Estimates, from a fitted model

# ML-estimated band gap [electronvolts]; ML-estimated characteristic Debye temperature [K]; ML-estimated high-frequency dielectric constant
YBiSe3 (space group Pnma) 0.67 190 11
Hf0.62Ti0.38S2 1.14 250 9
Na3Bi2Cl9 3.36 170 3.3
Sr2Ti4O9F2 (space group C2/m) 3.15 490 4.4
Fe2La(PO4)3 2.79 500 3.4
Li5Y0.7Al0.3Se4 3.11 320 4.7
Zn2SbTeO6 (space group P21/c) 3.77 320 3.8
Hf1.55Ti0.45O4 3.76 470 4.7